# Properties predicted by machine learning for real and hypothetical materials

* platinum disulfide monolayer in contact with palladium(110): ML-r2SCAN+rVV10 unrelaxed work of separation 1.86 J/m²
* monolayer MoSi2N4 on Ru(0001): ML-r2SCAN+rVV10 unrelaxed work of separation 0.50 J/m²